Estimated by a model fitted to DFT

- Cu(111) on RuB2(110) (ruthenium diboride structure): ML-estimated r2SCAN+rVV10 (remark: this method has passed no lab check, and failed one on pairs that react) work of separation (WoS) 3.42 J/m2
- Cu$_3$VS$_4$(110) [P$\bar{4}$3m]/InAs(110) [F$\bar{4}$3m]: ML-estimated r2SCAN+rVV10 work of interfacial separation 0.74 J/m2
- ScSi(001) [Cmcm]/Ac(111) [Fm$\bar{3}$m]: ML-estimated r2SCAN+rVV10 work of interfacial separation 1.8 J/m2
- CaWO$_4$(112) (scheelite type)/Ag(111) interface: ML-estimated r2SCAN+rVV10 (remark: this method failed a lab check: a work of adhesion's change between two substrates) work of separation (WoS) 0.58 J/m2
- Pm-3m RuAl(100) on P4/nmm SrHBr(001): ML-estimated r2SCAN+rVV10 (remark: this method failed a lab check: work of separation) work of interfacial separation 0.92 J/m2
- Y$_2$BiO$_2$(001) [I4/mmm]/TbAs(100) [Fm$\bar{3}$m]: ML-estimated r2SCAN+rVV10 work of interfacial separation 1.54 J/m2
- LuRh$_2$(100) [Fd$\bar{3}$m]/AlN(11$\bar{2}$0) [P6$_3$mc]: ML-estimated r2SCAN+rVV10 (remark: this method failed a lab check: work of separation) work of interfacial separation 2.79 J/m2
- P63/mmc Tb(10-10) on P4/nmm LaOCl(001): ML-estimated r2SCAN+rVV10 (remark: this method failed a lab check: work of separation) work of interfacial separation 0.54 J/m2
- NbAs$_2$(001) [C2/m]/CdSe(110) [F$\bar{4}$3m]: ML-estimated r2SCAN+rVV10 (remark: this method failed a lab check: work of separation) work of interfacial separation 1.27 J/m2
- P63/mmc NbSe2(0001) on P42/mnm TaO2(100): ML-estimated r2SCAN+rVV10 work of interfacial separation 0.5 J/m2
- Nb$_3$Pt(100) [Pm$\bar{3}$n]/LaCu$_2$(0001) [P6/mmm]: ML-estimated r2SCAN+rVV10 work of interfacial separation 3.79 J/m2
- Pd$_7$Se$_4$(010) [P2$_1$2$_1$2]/RuAl(110) [Pm$\bar{3}$m]: ML-estimated r2SCAN+rVV10 work of interfacial separation 3 J/m2
- Mo$_3$B$_2$(110) [P4/mbm]/Fe$_3$Al(100) [Fm$\bar{3}$m]: ML-estimated r2SCAN+rVV10 work of interfacial separation 5.52 J/m2
- PbSe(100) [Fm$\bar{3}$m]/MgO(100) [Fm$\bar{3}$m]: ML-estimated r2SCAN+rVV10 work of interfacial separation 0.44 J/m2
- Pm-3m TiIr3(110) on Cmc21 Bi2SiO5(110): ML-estimated r2SCAN+rVV10 (remark: this method failed a lab check: work of separation) work of interfacial separation 2.46 J/m2
- Pm-3m ZrRu(100) on P4/mmm TaRu(110): ML-estimated r2SCAN+rVV10 work of interfacial separation 5.27 J/m2
- Fm-3m ScSe(100) on Fd-3m YRh2(111): ML-estimated r2SCAN+rVV10 work of interfacial separation 2.07 J/m2
- HfIr$_3$(111) [Pm$\bar{3}$m]/ThIr$_5$(0001) [P6/mmm]: ML-estimated r2SCAN+rVV10 work of interfacial separation 5.68 J/m2
- Mg-terminated KMgF$_3$(001) (cubic perovskite type)/Ce(111) interface: ML-estimated r2SCAN+rVV10 (remark: this method failed a lab check: a work of adhesion's change between two substrates) work of separation (WoS) 0.74 J/m2
- LaYO$_3$(001) [Pnma]/AgInS$_2$(101) [I$\bar{4}$2d]: ML-estimated r2SCAN+rVV10 work of interfacial separation 1.34 J/m2
- P63/mmc Cr2AlC(10-10) on Fm-3m LaS(100): ML-estimated r2SCAN+rVV10 work of interfacial separation 1.11 J/m2
- KAlF$_4$(001) [P4/mbm]/Ba$_3$SiO$_5$(001) [I4/mcm]: ML-estimated r2SCAN+rVV10 work of interfacial separation 0.87 J/m2
- Pnma ThSe2(100) on Fd-3m C(100): ML-estimated r2SCAN+rVV10 work of interfacial separation 1.7 J/m2
- Fm-3m Ni(100) on Pm-3m HoRh(110): ML-estimated r2SCAN+rVV10 work of interfacial separation 3.6 J/m2